Estimates for ideal, clean interfaces

I-42m Cu2CdGeSe4(001) on I4/m Ba2CaWO6(110); ML-r2SCAN+rVV10; ideal work of separation 0.93 J/m²
cubic SrMg(111)/delafossite PtCoO2(0001) stack; ML-r2SCAN+rVV10; ideal work of separation 4.6 J/m²
Im-3m Fe(110) on C2/m MnPS3(001); ML-r2SCAN+rVV10 (remark: this method failed a lab check: work of separation); ideal work of separation 1.74 J/m²
tetragonal CsAuCl3(001)/silica(100) [I-42d] stack; ML-r2SCAN+rVV10; ideal work of separation 0.69 J/m²
NaCl-type lithium iodide (110)/orthorhombic scandium aluminate (001) stack; ML-r2SCAN+rVV10; ideal work of separation 0.71 J/m²
Fm-3m Pd(110) on I4/mmm Na4OI2(001); ML-r2SCAN+rVV10 (remark: this method failed a lab check: work of separation); ideal work of separation 0.87 J/m²
cubic scandium trialuminide (100)/B1 holmium arsenide (100) stack; ML-r2SCAN+rVV10; ideal work of separation 1.76 J/m²
P4/mmm Ba2Nb5O9(001) on P4/mmm NbIr(101); ML-r2SCAN+rVV10; ideal work of separation 2.26 J/m²